Estimated by a model fitted to DFT

crystal; functional; work of separation (WoS) [J m⁻²]
film of Nb3Te(111) (Pm-3n) on PtSe2(0001) (P-3m1); ML-r2SCAN+rVV10; 2.28
Fd-3m LaRh2(110) on Fm-3m La(100); ML-r2SCAN+rVV10; 3.4